Machine-learning estimates for materials that may not exist (not simulated directly).

With ML-r2SCAN, we obtain for yttrium iridium silicide (Y3Ir5Si2) (P4/mbm) an enthalpy of formation of -1.03 eV atom⁻¹.
With ML-r2SCAN with hybrid band edges, we obtain for a-CaO in contact with Ge (remark: a learned potential made the glass; this method failed a lab check) an electron tunneling barrier of 2.00 eV.